Neural-network predictions for materials that may not exist

1. Ta₃Rh on a-Al₂O₃: ML-r2SCAN meta-GGA (remark: a learned potential made the glass) unrelaxed work of adhesion 2.78 J/m^2
2. Ta3V on amorphous HfSiO4: ML-r2SCAN meta-GGA (remark: a learned potential made the glass) unrelaxed work of adhesion 2.37 J/m^2
3. Y3Mo on amorphous Al2O3: ML-r2SCAN meta-GGA (remark: a learned potential made the glass) unrelaxed work of adhesion 3.57 J/m^2
4. BeZr on a-Al₂O₃: ML-r2SCAN meta-GGA (remark: a learned potential made the glass) unrelaxed work of adhesion 3.44 J/m^2
5. Pt₃Pb on a-HfO₂: ML-r2SCAN meta-GGA (remark: a learned potential made the glass) unrelaxed work of adhesion 0.79 J/m^2
6. Ta₃In on a-HfO₂, with 2 O/nm² at the interface: ML-r2SCAN meta-GGA (remark: a learned potential made the glass) unrelaxed work of adhesion 2.46 J/m^2
7. Cd₃Ru on a-ZrO₂: ML-r2SCAN meta-GGA (remark: a learned potential made the glass) unrelaxed work of adhesion 0.59 J/m^2
8. largely disordered HfLu on a-ZrO₂: ML-r2SCAN meta-GGA (remark: a learned potential made the glass) unrelaxed work of adhesion 5.24 J/m^2
9. Zr₃W on a-Al₂O₃, with 7 O/nm² at the interface: ML-r2SCAN meta-GGA (remark: a learned potential made the glass) unrelaxed work of adhesion 2.49 J/m^2
10. largely disordered Sr3Ag on amorphous Al2O3: ML-r2SCAN meta-GGA (remark: a learned potential made the glass) unrelaxed work of adhesion 2.79 J/m^2
11. crystalline TiVC₂ on a-Al₂O₃, with 7 O/nm² at the interface: ML-r2SCAN meta-GGA (remark: a learned potential made the glass) unrelaxed work of adhesion 2.11 J/m^2
12. Zr3Ti on amorphous HfO2: ML-r2SCAN meta-GGA (remark: a learned potential made the glass) unrelaxed work of adhesion 3.86 J/m^2
13. Hf3V on amorphous HfSiO4 with 4.5 O/nm² between them: ML-r2SCAN meta-GGA (remark: a learned potential made the glass) unrelaxed work of adhesion 2.44 J/m^2
14. V₃Mo on a-HfSiO₄: ML-r2SCAN meta-GGA (remark: a learned potential made the glass) unrelaxed work of adhesion 2.19 J/m^2
15. LaTa on a-Al₂O₃, with 4.5 O/nm² at the interface: ML-r2SCAN meta-GGA (remark: a learned potential made the glass) unrelaxed work of adhesion 2.73 J/m^2
16. crystalline HfZrN₂ on a-SiO₂: ML-r2SCAN meta-GGA (remark: a learned potential made the glass) unrelaxed work of adhesion 0.79 J/m^2
17. ScW on a-SiO₂: ML-r2SCAN meta-GGA (remark: a learned potential made the glass) unrelaxed work of adhesion 3.22 J/m^2
18. Co₃Ta on a-HfSiO₄: ML-r2SCAN meta-GGA (remark: a learned potential made the glass) unrelaxed work of adhesion 1.59 J/m^2
19. crystalline Hf₃WC₄ on a-HfO₂: ML-r2SCAN meta-GGA (remark: a learned potential made the glass) unrelaxed work of adhesion 2.05 J/m^2
20. crystalline PtN on a-Al₂O₃, with 2 O/nm² at the interface: ML-r2SCAN meta-GGA (remark: a learned potential made the glass) unrelaxed work of adhesion 2.01 J/m^2
21. largely disordered IrSi on amorphous Al2O3: ML-r2SCAN meta-GGA (remark: a learned potential made the glass) unrelaxed work of adhesion 2.01 J/m^2
22. Re₃In on a-Al₂O₃: ML-r2SCAN meta-GGA (remark: a learned potential made the glass) unrelaxed work of adhesion 0.63 J/m^2
23. Os3Fe on amorphous Al2O3: ML-r2SCAN meta-GGA (remark: a learned potential made the glass) unrelaxed work of adhesion 1.76 J/m^2
24. largely disordered AlMg on a-ZrO₂: ML-r2SCAN meta-GGA (remark: a learned potential made the glass) unrelaxed work of adhesion 2.41 J/m^2